Compound; Symmetry; Method; −ε′/ε″ (633 nm)
Co₄OIn₄; No. 139; ML-DFT-r2SCAN; 0.06
Y2Au2Bi; P4/mbm; ML-r2SCAN+rVV10; 0.19
Rh₆FeNb₂Hf₃; No. 123; ML-DFT-r2SCAN; 0.04
Mg₅Ga₅CuSiPt; No. 38; ML-DFT-r2SCAN; 0.35
FeCdSr₂O₆; No. 225; ML-r2SCAN+U; 0.00
Pt₂Al₄Hf₃Se₁₀; No. 139; ML-DFT-r2SCAN; 0.00
Ga₂Ni₃Mg; No. 164; ML-DFT-r2SCAN; 0.17
Cu₄CaSi₃; No. 123; ML-DFT-r2SCAN; 1.32
LaCaPd2Al; P4/nmm; ML-DFT-r2SCAN; 0.61
Ba2ScAlO6; Fm-3m; ML-DFT-r2SCAN; 0.11
Mo₅Y₄Ce; No. 123; ML-DFT-r2SCAN; 0.14
Au₅FeCa₆; No. 71; ML-DFT-r2SCAN; 1.00
Co₄Zr₄Te₅N₂; No. 44; ML-DFT-r2SCAN; 0.00
AgFe₂ScSb₂; No. 164; ML-DFT-r2SCAN; 0.04
Al₃Ga₂Cu₁₃Si₂Pt; No. 10; ML-DFT-r2SCAN; 0.52
Au₃Zn₃Ti₄Hf₂Y₃; No. 194; ML-DFT-r2SCAN; 0.16
Zn₆Pt₂Mg; No. 12; ML-DFT-r2SCAN; 0.52
AlZnAu₂Zr; No. 187; ML-DFT-r2SCAN; 0.03
GaIn₂Hf₃; No. 107; ML-DFT-r2SCAN; 0.00
PdIn₂Zr₃La₉Se; No. 38; ML-DFT-r2SCAN; 0.30
CaRh2Bi; I4/mmm; ML-DFT-r2SCAN; 0.14
HfNb14Ag3C9Se3; P2/m; ML-DFT-r2SCAN; 0.07
Li4NiPdCu2H12; R-3m; ML-DFT-r2SCAN; 0.85
Ga₈O₃N₅; No. 166; ML-DFT-r2SCAN; 0.14
Pt₄Mg₇La₃; No. 12; ML-DFT-r2SCAN; 0.61
Zn₇Pd₄Y₃; No. 12; ML-DFT-r2SCAN; 0.83
Cr₃Zn₃O₈; No. 166; ML-r2SCAN+rVV10; 0.00
Al₃PdLa; No. 107; ML-DFT-r2SCAN; 0.23
Y2CoRuAl; Imm2; ML-DFT-r2SCAN; 0.05
Au₄IrRh₃Zn₈; No. 157; ML-DFT-r2SCAN; 0.40
Y2Rh4GaMg3; P-4m2; ML-DFT-r2SCAN; 0.31
SnCuGa6; P4/mmm; ML-DFT-r2SCAN; 1.66